crystal & theory & remark & result \\
\hline
amorphous Al53Si24Sc14Ti9 oxynitride with 23% N & ML-r2SCAN & a learned potential made the glass & estimated band gap Eg including band-tail states 2.57 eV \\
glassy silicon lanthanum yttrium oxynitride (Si0.77La0.18Y0.05O1.169N0.477) & ML-HSE06 & a learned potential made the glass & estimated band gap Eg including band-tail states 4.54 eV \\
glassy Si0.58Al0.27La0.15O1.79 & ML-r2SCAN & a learned potential made the glass & estimated band gap Eg including band-tail states 4.34 eV \\
glassy Te0.6S0.23Ga0.17 & ML-r²SCAN+D3 & a learned potential made the glass & estimated electronic band gap ignoring tail states 0.96 eV \\
amorphous Si89Y11 oxynitride with 20% N & ML-r2SCAN & a learned potential made the glass & estimated band gap Eg including band-tail states 3.78 eV \\
glassy Te0.67Se0.16As0.11Sb0.06 & ML-HSE06 & a learned potential made the glass & estimated electronic band gap ignoring tail states 1.25 eV \\
glassy Se0.74As0.26 & ML-r²SCAN+D3 & a learned potential made the glass & estimated electronic band gap ignoring tail states 1.61 eV \\
glassy As0.76Te0.24 & ML-r²SCAN+D3 & a learned potential made the glass & estimated electronic band gap ignoring tail states 1.12 eV \\
amorphous La40Sc33Se27 oxide & ML-HSE06 & a learned potential made the glass & estimated band gap Eg including band-tail states 4.68 eV \\
glassy Si0.41Al0.36Sr0.23O1.59 & ML-HSE06 & a learned potential made the glass & estimated band gap Eg including band-tail states 5.41 eV \\
amorphous As30Si20Se24S26 & ML-HSE06 & a learned potential made the glass & estimated electronic band gap ignoring tail states 2.60 eV \\
glassy aluminum silicon oxynitride (Al0.72Si0.28O0.907N0.489) & ML-r2SCAN & a learned potential made the glass & estimated band gap Eg including band-tail states 3.25 eV \\
amorphous La57Si43 oxide & ML-HSE06 & a learned potential made the glass & estimated band gap Eg including band-tail states 5.60 eV \\
amorphous Ta45Ge39Y16 oxynitride with 29% N & ML-r2SCAN & a learned potential made the glass & estimated band gap Eg including band-tail states 2.78 eV \\
glassy Te0.5Si0.2S0.17Ge0.13 & ML-HSE06 & a learned potential made the glass & estimated electronic band gap ignoring tail states 1.74 eV \\
amorphous Sr73Y18Si9 oxide & ML-HSE06 & a learned potential made the glass & estimated band gap Eg including band-tail states 4.13 eV \\
glassy silicon aluminum yttrium oxynitride (Si0.56Al0.26Y0.18O1.295N0.324) & ML-HSE06 & a learned potential made the glass & estimated band gap Eg including band-tail states 4.72 eV \\
amorphous Y43La41Si16 oxide & ML-r2SCAN & a learned potential made the glass & estimated band gap Eg including band-tail states 4.12 eV \\
glassy As0.46Se0.36Ge0.18 & ML-HSE06 & a learned potential made the glass & estimated electronic band gap ignoring tail states 1.86 eV \\
amorphous Si55Al39Y6 oxide & ML-HSE06 & a learned potential made the glass & estimated band gap Eg including band-tail states 5.77 eV \\
glassy Y0.53Si0.47O1.73 & ML-HSE06 & a learned potential made the glass & estimated band gap Eg including band-tail states 5.64 eV \\
glassy Al0.95Mg0.05O1.48 & ML-r2SCAN & a learned potential made the glass & estimated band gap Eg including band-tail states 4.05 eV \\
glassy Si0.87Sr0.13O1.87 & ML-HSE06 & a learned potential made the glass & estimated band gap Eg including band-tail states 5.52 eV \\
amorphous Si68La32 oxynitride with 26% N & ML-HSE06 & a learned potential made the glass & estimated band gap Eg including band-tail states 4.50 eV \\
amorphous Mg74Si17Sr9 oxide & ML-r2SCAN & a learned potential made the glass & estimated band gap Eg including band-tail states 3.73 eV \\
glassy S0.45Se0.29Ga0.26 & ML-HSE06 & a learned potential made the glass & estimated electronic band gap ignoring tail states 2.04 eV \\
amorphous Si27As11Se62 & ML-r²SCAN+D3 & a learned potential made the glass & estimated electronic band gap ignoring tail states 2.23 eV \\
amorphous Sb12Se88 & ML-HSE06 & a learned potential made the glass & estimated electronic band gap ignoring tail states 1.79 eV \\
glassy Si0.74Al0.21Mg0.05O1.85 & ML-r2SCAN & a learned potential made the glass & estimated band gap Eg including band-tail states 4.82 eV \\
glassy Ta0.36Al0.36La0.28O1.86 & ML-HSE06 & a learned potential made the glass & estimated band gap Eg including band-tail states 5.18 eV \\
amorphous As57Ge12Se20Te11 & ML-r²SCAN+D3 & a learned potential made the glass & estimated electronic band gap ignoring tail states 1.30 eV \\
glassy Te0.75Ge0.13Si0.12 & ML-HSE06 & a learned potential made the glass & estimated electronic band gap ignoring tail states 1.38 eV \\